Surrogate-model predictions

[ML-HSE06] C-type yttrium sesquioxide, nearest-neighbor P_O–Ag_Y pair: association energy (> 0 is attractive) for neutral pair from neutral constituents = 4.43 eV